Properties predicted by machine learning for known or invented materials

ML-r2SCAN+rVV10 predicts that Pm$\bar{3}$m NiAl (111) on top of Fd$\bar{3}$m Si (110), fit 2 (remark: this method failed a lab check) has a W$_{sep}$ of 3.33 J/m^2.
ML-r2SCAN predicts that iron in copper at 750 K has a grain boundary segregation free energy of -0.14 eV.